In place of calculations or measurements, all entries below give a machine-learned model's estimate of what the named method would yield. Some random noise has been added.

As for a complex of a N-site vacancy and Zn at the B position in zinc-blende BN, the E_bind (isolated defects minus complex) for neutral defects with ML-predicted hybrid DFT (HSE06) comes out at about 6.0 eV.
For the Te2CV cluster in diamond-cubic Ge (Fd-3m), the ML-predicted hybrid DFT (HSE06) total neutral-cluster binding energy is about 5.1 eV.
When As occupying one Si site located at the Si(111)/ReSi (relaxed from COD 4124670) boundary (remark: an idealized interface) is treated with ML-predicted DFT (r2SCAN), the interface segregation energy (referenced to the dopant inside the semiconductor, negative if the best interface site attracts it) is -0.58 eV.
Going by ML-predicted hybrid DFT (HSE06), the Eb for neutral pair from neutral constituents (positive means attraction) for substitutional niobium on the silicon site neighboring substitutional tin on the zirconium site in zircon-type ZrSiO4 should be 0.4 eV.
This section concerns a Mo atom occupying an Y lattice site paired with an interstitial S atom (Mo_Y–S_i) in C-type yttrium oxide, whose E_b for neutral pair from neutral constituents (energy released on pairing) in ML-predicted hybrid DFT (HSE06) is about 2.0 eV.
Note on the Ge-on-Si substitution at the boundary between Si(100) and a film of TiRh₃ (remark: an idealized interface): segregation energy (minimum dopant energy over interface sites minus its energy within the semiconductor) with ML-predicted DFT (r2SCAN) is about 0.20 eV.
Question: For the Sn/Ge(111) heterointerface hosting a single S atom replacing Ge (remark: an idealized interface), what is the bulk-to-interface transfer energy (dopant energy at the best interface site minus that in the semiconductor) in ML-predicted DFT (r2SCAN)? Answer: -2.0 eV.
Method: ML-predicted DFT (r2SCAN); property: work of adhesion (energy per area to part the interface into relaxed surfaces, leaving the impurity where the energy is lower); structure: the Ag(111)/B-type pentoxide-structured Ta₂O₅(100) boundary decorated with S at 0.87 monolayer coverage (remark: not checked against measurements); value: about 0.1 J/m2.
The ML-predicted r2SCAN+rVV10 prediction for the work of separation of a film of Cu₃Au(111) on rock salt-structured SrO(001) with 2.3 F atoms per square nanometre at the interface (remark: this method failed a lab check: a work of adhesion's change between two substrates) is about 1.1 J/m2.
In the ML-predicted r2SCAN+rVV10 description of the K(110)/FeB-structured TiSi(001) interface after the addition of B at an areal density of 9.9 nm^-2 (remark: this method has passed no lab check, and failed one on pairs that react), the work of adhesion (energy per area to part the interface into relaxed surfaces, leaving the impurity where the energy is lower) is 1.44 J/m2.
Our ML-predicted hybrid DFT (HSE06) estimate of the binding energy of the complex (neutral pair from neutral constituents, energy released on pairing) for a Sc–vacancy defect pair (Sc_i–v_Si) in zinc-blende Si0.5Ge0.5 (F-43m, no. 216, ordered alloy) is 3.0 eV.
